- Y$_{11}$Te$_{12}$Au$_{4}$ [Cm, monoclinic]: ML-DFT (PBEsol) formation enthalpy -1.2 eV per atom
- HfTi$_{2}$S$_{3}$ [Amm2, orthorhombic]: ML-r2SCAN meta-GGA formation enthalpy -1.6 eV per atom